{"compound": "K3AgCo2Cl8", "space_group": "P-3m1", "method": "ML-r2SCAN+U", "electron effective mass [mₑ]": 12.0}